Estimates, from a fitted model

# ML-estimated thermal conductivity [W/(m K)]; ML-estimated melting temperature T_m [K]; ML-estimated hardness [gigapascals]; ML-estimated compression modulus [GPa]
NaInAs2 is 1.47 931 1.88 36.6
ScSnTe3 is 1.10 1177 1.58 30.1
NbCoSi is 10.8 2144 12.4 220
Ca21Mn4As18 (C2/m) is 2.26 1754 3.59 52
Nd2Cu(SeO3)4 is 1.84 1139 3.72 47.1
TmSbRu is 11.7 1953 4.99 121
YbCuSb is 2.59 1407 3.47 65
Er2Yb2Lu2Zr6O21 is 1.96 2423 14.1 175
CrSiO3 is 4.89 1737 11.9 102
Mn2TiSe4 is 1.24 1326 2.27 51
CsNa5Te3 (P42/mnm) is 1.17 1112 0.72 18.1
PbZr0.133Hf0.007Ti0.56Pd0.3O3 is 1.34 1400 4.45 90
Li2SiSn3S6 is 1.01 906 1.63 27.3
Re3Se4O is 2.57 1332 4.21 56
B0.2P0.8 is 17.4 1068 9.1 54
Te3Bi2Se2 is 0.72 823 0.84 32.8
CeOSbTe2 (P4/nmm) is 0.75 1298 2.05 49.6
Tb6I7 is 1.03 1349 1.42 30.0
La7Ga4As9 is 1.56 1638 4.40 72
Mg3Cr1.4Mo0.6Ge18 is 4.79 886 4.34 82
KYSO is 4.27 1823 2.94 65
MgSiN2Yb0.018La0.002O0.03 (Pna21) is 18.7 2159 17.0 181
Cu0.68Tl0.015Ag0.285InTe2 is 1.59 986 1.61 39.9
AlSBr7 is 0.86 357 0.71 8.1
FeCu2Bi12Te9S2 is 0.61 760 1.04 38.0
B6Ca4O13 is 5.1 1546 6.1 86
Sm2WI6Cl6 is 0.54 692 1.11 16.1
Ce2Ti2O7 is 1.95 2173 9.2 161
CsDyO2 is 2.01 2013 4.43 86
TeS is 1.91 589 1.03 17.0
Zr0.69Ti0.31CoSb is 12.2 1829 7.7 133
Al2HgTe4 is 1.18 1143 1.73 33.0